ML-r2SCAN+U gives the (111) surface of MnAl2O4 (space group Fd-3m) (from the bulk band edges) an ionization energy of 4.11 eV.
ML-r2SCAN+D3 predicts that a-S₇₆Ge₁₅Ga₉ (remark: a learned potential made the glass) has a formation energy of -0.21 eV/atom.
ML-r2SCAN meta-GGA predicts that a (001) slab of Ca₄SiAs₄ (space group #14) has an ionization energy of 3.60 eV.
ML-HSE06 hybrid DFT predicts that the (10-1) surface of BaMgFeF7 (space group P21/c) (from the bulk band edges) has an ionization energy of 9.73 eV.
ML-r2SCAN+U and HSE06 gives CuTiO3 (space group R-3c) a static permittivity of 100.
ML-r2SCAN meta-GGA gives AlHfO2(BO3) (space group Cc) an electronic permittivity of 3.37.
ML-r2SCAN meta-GGA predicts that a (0001) slab of Be₃Ca₂Rh (space group #164) has a work function of 2.77 eV.
ML-r2SCAN meta-GGA predicts that a (211) slab of PbSr₃O₂ (space group #74) has a work function of 2.56 eV.